Neural-network predictions for real and hypothetical materials (not simulated directly).

| formula | method | remark | electron barrier from the first layer into the second [eV] |
|---|---|---|---|
| junction between InxGa1−xP (x = 0.625) and Al0.875Ga0.125As0.9375P0.0625, coherently strained to (001)-oriented GaAs | ML-HSE06 + spin-orbit coupling | this method failed a lab check | 0.14 |
| junction between In0.375Al0.625As0.25Sb0.75 and AlxGa1−xSb (x = 0.3125), coherently strained to (001)-oriented GaAs0.375Sb0.625 | ML-HSE06 + spin-orbit coupling | this method failed a lab check | 0.01 |
| junction between InAs and In0.625Al0.375As0.4375P0.5625, coherently strained to (110)-oriented InP | ML-HSE06 + spin-orbit coupling | this method failed a lab check | 0.61 |
| In0.625Ga0.375As0.0625P0.9375/AlAs on GaAs0.375P0.625(001) | ML-HSE06 + spin-orbit coupling | this method failed a lab check | -0.14 |
| In0.5Ga0.5P/In0.625Al0.125Ga0.25P on GaAs(001) | ML-HSE06 + spin-orbit coupling | this method failed a lab check | -0.03 |
| junction between ZnxMg1−xSe (x = 0.9375) and In0.0625Al0.9375As0.125P0.875, coherently strained to (110)-oriented GaAs | ML-HSE06 + spin-orbit coupling | this method failed a lab check | -0.06 |
| Hg0.25Cd0.75Se/Al0.3125Ga0.6875As on AlAs0.8125P0.1875(001) | ML-HSE06 + spin-orbit coupling | this method failed a lab check | 1.18 |
| junction between GaAs and In0.125Al0.8125Ga0.0625As0.375P0.625, coherently strained to (001)-oriented GaAs | ML-HSE06 + spin-orbit coupling | this method failed a lab check | -0.04 |
| junction between In0.3125Ga0.6875As0.0625Sb0.9375 and InxGa1−xSb (x = 0.4375), coherently strained to (001)-oriented Al0.6875Ga0.3125Sb | ML-HSE06 + spin-orbit coupling | this method failed a lab check | 0.08 |
| GaAs/Al0.75Ga0.25As on Ge(110) | ML-HSE06 + spin-orbit coupling | this method failed a lab check | 0.21 |
| junction between GaAs and Si, coherently strained to (001)-oriented Si0.75Ge0.25 | ML-HSE06 + spin-orbit coupling | this method failed a lab check | -0.52 |
| junction between AlxGa1−xSb (x = 0.875) and InxGa1−xP (x = 0.75), coherently strained to (001)-oriented GaAs | ML-HSE06 + spin-orbit coupling | this method failed a lab check | -0.03 |